Estimates for ideal, clean interfaces

Task: estimate the estimated r²SCAN+rVV10 result for orthorhombic ditungsten carbide (010) on zircon-type NbBO4 (110) (remark: this method failed a lab check: work of separation).
Answer: work of separation per unit area 2.33 J/m²

Q: What does estimated r²SCAN+rVV10 give for α-MoB (001) on tetragonal Cu2ZnSiTe4 (001) (remark: this method failed a lab check: work of separation)?
A: The work of separation per unit area is 1.49 J/m².

Q: What does estimated r²SCAN+rVV10 give for tetragonal zinc cyanamide (100) on orthorhombic barium carbonate (100)?
A: The work of separation per unit area is 0.82 J/m².

Q: What does estimated r²SCAN+rVV10 give for Imma BaAg2(011) on P212121 Rb2S5(001) (remark: this method failed a lab check: work of separation)?
A: The work of separation per unit area is 1.18 J/m².